Machine-learning estimates (not simulated directly)

Co2Ni3Ge in R-3m; ML-r²SCAN; electronic density of states at the Fermi level N(EF): 0.77 per eV per atom